Estimated by a model fitted to DFT

crystal & theory & remark & interfacial work of separation [J/m2] \\
\hline
I-42m Cu2HgSiTe4(110) on Pnma LaYO3(001) & ML-predicted r2SCAN+rVV10 & - & 0.92 \\
P-4m2 Si3Ge(112) [diamond structure (110)] on Pnma CaSnO3(100) & ML-predicted r2SCAN+rVV10 & - & 2.45 \\
cubic YIr$_{2}$(111)/cubic TbHg(110) interface & ML-predicted r2SCAN+rVV10 & - & 3.13 \\
cubic Nb$_{3}$Te(111)/cubic Fe(110) interface & ML-predicted r2SCAN+rVV10 & - & 3.72 \\
cubic Cr(111)/hexagonal TaGe$_{2}$(0001) interface & ML-predicted r2SCAN+rVV10 & - & 3.31 \\
Cd(0001) deposited on α-cristobalite-structured SiO$_{2}$(101) & ML-predicted r2SCAN+rVV10 & this method failed a lab check: a work of adhesion's change between two substrates & 0.27 \\
P-3m1 Sm2O2Se(01-11) on Pnma LaScO3(100) & ML-predicted r2SCAN+rVV10 & - & 1.2 \\
tetragonal TiSb$_{2}$(110)/hexagonal BeO(11-20) interface & ML-predicted r2SCAN+rVV10 & this method failed a lab check: work of separation & 0.31 \\
Fd-3m TiW(100) [bcc (100)] on Fm-3m NbC(100) & ML-predicted r2SCAN+rVV10 & - & 5.06 \\
P63/mmc Hf(10-10) on P6/mmm TaB2(0001) & ML-predicted r2SCAN+rVV10 & - & 6.93 \\
Pnma HfSi(001) on P42/mnm GeO2(100) & ML-predicted r2SCAN+rVV10 & this method failed a lab check: work of separation & 1.5 \\
hexagonal MoN(11-20)/cubic Ti$_{3}$InN(111) interface & ML-predicted r2SCAN+rVV10 & - & 4.96 \\
I4/mcm Nb5Ge3(110) on P63/mmc Ti2GaN(0001) & ML-predicted r2SCAN+rVV10 & - & 4.62 \\
cubic SrO(100)/monoclinic LaTaO$_{4}$(001) interface & ML-predicted r2SCAN+rVV10 & - & 1.24 \\
cubic MgAg(100)/cubic K$_{2}$Pt(110) interface & ML-predicted r2SCAN+rVV10 & this method failed a lab check: work of separation & 1.3 \\
orthorhombic Zr$_{3}$AlN(001)/tetragonal Zr$_{3}$GeO$_{8}$(101) interface & ML-predicted r2SCAN+rVV10 & this method failed a lab check: work of separation & 2.88 \\
cubic AlSb(110)/tetragonal Cu$_{2}$CdSnTe$_{4}$(001) interface & ML-predicted r2SCAN+rVV10 & - & 0.39 \\
orthorhombic Bi$_{2}$S$_{3}$(100)/rhombohedral NaLuS$_{2}$(10-14) interface & ML-predicted r2SCAN+rVV10 & - & 0.44 \\
cubic TaIr$_{3}$(100)/monoclinic LaTaO$_{4}$(100) interface & ML-predicted r2SCAN+rVV10 & this method failed a lab check: work of separation & 1.98 \\
cubic Co$_{2}$MnSi(111)/cubic Cu$_{3}$Au(111) interface & ML-predicted r2SCAN+rVV10 & - & 3.11 \\
tetragonal NbIr(110)/hexagonal Ti(10-11) interface & ML-predicted r2SCAN+rVV10 & - & 5.38 \\
cubic RuAl(111)/trigonal Li$_{2}$CeP$_{2}$(0001) interface & ML-predicted r2SCAN+rVV10 & this method failed a lab check: work of separation & 3.63 \\
Pm-3m ScAl3(100) on I4/mmm TaNi2(112) & ML-predicted r2SCAN+rVV10 & - & 4.61 \\
Fd-3m ZnGa2O4(100) on R-3m CuCrO2(1-102) & ML-predicted r2SCAN+rVV10 & - & 2.14 \\